Machine-learning estimates, not calculations

With surrogate HSE06, we obtain for a defect pair of substitutional Si on the Hf site and the Mn interstitial in ferroelectric orthorhombic HfO₂ (remark: shallow levels aren't counted) a transition level below conduction band (+2/+1) of 3.16 eV. With surrogate HSE06, we obtain for Ge on Ti's site next to interstitial Ni in tetragonal SrTiO3 [I4/mcm] (remark: shallow levels aren't counted) a transition level below conduction band (+2/+1) of 1.5 eV. With estimated HSE06, we obtain for a defect pair of substitutional Zn on the Ga site and the N interstitial in AsGa (remark: shallow levels aren't counted) a transition level below conduction band (-1/-2) of 0.17 eV. With ML-predicted HSE06, we obtain for a defect pair of substitutional Fe on the Al site and substitutional K on the Al site in AlN (remark: shallow levels aren't counted) a transition level below conduction band (+2/+1) of 5.45 eV. With ML-predicted HSE06, we obtain for F on P's site next to Si on Ga's site in zinc-blende GaP [F-43m] (remark: shallow levels aren't counted) a transition level below conduction band (+2/+1) of 1.66 eV. Calculations on a defect pair of substitutional Mn on the Al site and the H interstitial in α-Al₂O₃ with ML-estimated HSE06 (remark: shallow levels aren't counted) yield a transition level below conduction band (-2/-3) of 0.12 eV. With surrogate HSE06, we obtain for a defect pair of substitutional O on the F site and the Cu interstitial in cubic CaF₂ [Fm3̄m, No. 225] (remark: shallow levels aren't counted) a transition level below conduction band (+2/+1) of 6.65 eV. Calculations on C on Mg's site next to Re on Mg's site in MgO [Fm-3m] with ML-estimated HSE06 (remark: shallow levels aren't counted) yield a transition level below conduction band (-2/-3) of 0.56 eV. Calculations on a defect pair of substitutional W on the B site and substitutional W on the B site in cubic AsB with surrogate HSE06 (remark: shallow levels aren't counted) yield a transition level below conduction band (+3/+2) of 1.57 eV. Calculations on a defect pair of substitutional Sn on the Y site and the N interstitial in bixbyite O₃Y₂ with ML-estimated HSE06 (remark: shallow levels aren't counted) yield a transition level below conduction band (+1/0) of 3.35 eV. Calculations on O on N's site next to interstitial Cr in h-BN [P63/mmc] with ML-HSE06 (remark: shallow levels aren't counted) yield a transition level below conduction band (+1/0) of 1.84 eV. With estimated HSE06, we obtain for a defect pair of substitutional Na on the Ga site and substitutional Sc on the Ga site in GaN (remark: shallow levels aren't counted) a transition level below conduction band (-1/-2) of 2.08 eV.